Surrogate-model predictions.

With ML-r²SCAN, we obtain for PtSn on H-terminated diamond(110) a γ_int of 0.1 J m-2. With ML-r²SCAN, we obtain for the Ni2Pd2H (0001) surface in R-3m, #166 a work function Φ of 5.0 eV. With ML-r²SCAN, we obtain for LaAuN2 in P21/c, #14 a bulk modulus of 115 GPa. With ML-r²SCAN+rVV10, we obtain for silver(111) bonded to lanthanum oxyorthosilicate (−101) (X1 oxyorthosilicate type) (remark: this method failed a lab check) a work of interfacial separation per unit area of 0.7 J m-2.